Ni3Rh4Si in P6/mmm was studied in ML-r²SCAN, where its plasma frequency equals 4.10 eV. bilayer Nb3TeCl7 was studied in ML-r²SCAN+rVV10 (remark: this method failed a lab check), where its work of separation equals 0.235 J/m². Within an ML model of the study of adsorption in HSE06 (starting from r²SCAN's structures), a (010) slab of GaRh2 in Pnma is found to have an adsorption energy of OH by HSE06 of 0.12 eV. Cu3Al4(PO4)6 in Ibca was studied in ML-r²SCAN+U, where its bulk modulus equals 138 GPa. La6Ga2Bi2S15 in Cmc21 was studied in ML-r²SCAN+rVV10, where its hole mass equals 2.10 m_e. Within ML-r²SCAN, a (011) slab of metatelluric acid in P21/c (from the bulk band edges) is found to have an ionization energy of 8.39 eV. Within ML-r²SCAN, Ca3NiC4 in C2/m is found to have a formation energy of -0.19 eV/atom. Be5Au deposited on ZnS(110) was studied in ML-r²SCAN, where its interface energy equals 0.61 J/m². Within ML-r²SCAN, a (100) slab of LuCoSi in Pnma is found to have a surface energy of 1.93 J/m2. SrAg4La2 in Cmmm was studied in ML-r²SCAN, where its plasma frequency equals 3.43 eV. Cr on Nb's site in NbO(AsO4) in P212121 was studied in ML-r²SCAN with HSE06 band edges (remark: further charges may be stable), where its transition level above valence band (+1/0) equals 1.80 eV. Within ML-r²SCAN, Rb2Ga2Sb2O7 in P-3m1 is found to have an electronic permittivity by r2SCAN of 3.09.